Please note that all values here are machine-learned estimates of the indicated method's results, not actual calculations or measurements. Some random noise has been added.

For Sn on the Si sublattice in the interfacial region of ScCo/Si(110) (remark: an idealized interface), the minimum segregation energy (interface minus semiconductor interior, at the most favourable site) expected from ML-predicted r2SCAN is -0.3 eV.
For the dopant segregation energy (positive if the dopant prefers the semiconductor interior to every interface site) of substitutional Sn located at the Ge(001)/ZrSi (FeB type) boundary (remark: an idealized interface), ML-predicted r2SCAN yields -0.4 eV.
The bulk-to-interface transfer energy (dopant energy at the best interface site minus that in the semiconductor) that ML-predicted r2SCAN assigns to interstitial Pd at the interface of Si(110) with an overlayer of Ta2B (remark: an idealized interface) is -1.6 eV.
Note that the ML-predicted r2SCAN bulk-to-interface transfer energy (dopant energy at the best interface site minus that in the semiconductor) for In occupying one Ge site at the Ge(111) face beneath a layer of ZrGe2 (C49) (remark: an idealized interface) is -0.7 eV.
For Bi on a host lattice site at the junction of amorphous Hf0.6Mg0.4O1.6 and Si(001) (remark: an idealized interface; a learned potential made the glass), we find the ML-predicted r2SCAN interface segregation energy to be -0.5 eV.
For the interfacial segregation energy (energy at the preferred interface site, taking the semiconductor interior as zero) for the Ni2Ge (Co2Si type)/Ge(110) interface with a substitutional Sb atom (remark: an idealized interface), the ML-predicted r2SCAN value is -1.3 eV.
